ML estimates for materials that may not exist

Q: What does ML-r²SCAN+rVV10 give for a TiTe₂ contact to single-layer GeS?
A: The energy per unit area to separate the interface into unrelaxed slabs is 0.30 J m⁻².

Task: estimate the ML-r²SCAN+rVV10 result for a film of Ni(100) on MoSe₂(0001), fit 2 (remark: this method failed a lab check).
Answer: work of separation 1.40 J m⁻²

Task: estimate the ML-DFT-r2SCAN result for a-Zr₀.₈₅Al₀.₁₅O₁.₂₁₆N₀.₄₇₃ (remark: a learned potential made the glass).
Answer: static relative permittivity 25.0

Task: estimate the ML-r²SCAN+rVV10 result for a-Ge₉S₇₉Se₁₂ (remark: a learned potential made the glass).
Answer: energy of formation 0.00 eV/atom

Task: estimate the ML-r²SCAN with HSE06 band edges result for TiIr₃/O-terminated diamond(001) (remark: this method failed a lab check).
Answer: barrier height ΦBn 3.34 eV

Q: What does ML-r²SCAN+rVV10 give for monolayer SnSe2 on Au(111)?
A: The energy per unit area to separate the interface into unrelaxed slabs is 0.79 J m⁻².

Q: What does ML-DFT-r2SCAN give for a-SiO₂ with a Re₃W metal gate (remark: a learned potential made the glass)?
A: The work per unit area to separate the interface without relaxation is 1.59 J m⁻².

Task: estimate the ML-DFT-r2SCAN result for Lu2Ti2O7 (P21).
Answer: effective mass of electrons 4.6 m_e

Q: What does ML-DFT-r2SCAN give for monoclinic C₃H₉N₉O₂ (P2₁, no. 4)?
A: The average LTC at 300 K excluding isotope scattering, from r2SCAN Boltzmann transport calculations is 1.80 W/(m K).

Task: estimate the ML-r²SCAN+rVV10 result for the (110) facet of cubic Nb1 O1 Zr3 (Pm-3m, no. 221).
Answer: E_vac − EF 3.19 eV

Q: What does ML-r²SCAN+rVV10 with HSE06 band edges give for Na(110) on Zr-ended SrZrO3(101) (orthorhombic perovskite structure)?
A: The barrier height ΦBn is 0.54 eV.

Task: estimate the ML-DFT-HSE06 result for the (100) facet of orthorhombic As1 Ir1 S1 (Pca2₁, no. 29) (from the bulk band edges).
Answer: E_vac − E_VBM 6.23 eV

Task: estimate the ML-r²SCAN+rVV10 with HSE06 band edges result for a substitutional Li impurity at the Mg site in monoclinic ordered MgGeAs₁.₅P₀.₅ (C2, no. 5) (remark: further charges may be stable).
Answer: E(0/-1) - E_VBM 0.02 eV

Task: estimate the ML-DFT-r2SCAN result for Sb2SiSe7 (P-1).
Answer: hole effective mass mh* 1.73 m_e

Task: estimate the ML-DFT-r2SCAN result for trigonal Al4 O9 Sc2 (P-3c1, no. 165).
Answer: bulk modulus 225 GPa

Task: estimate the ML-r²SCAN with hybrid band edges result for amorphous Sm2O3 on monolayer MoS2 (remark: a learned potential made the glass; this method failed a lab check; 4f levels left out).
Answer: CBO (Sm₂O₃ relative to MoS₂) 3.20 eV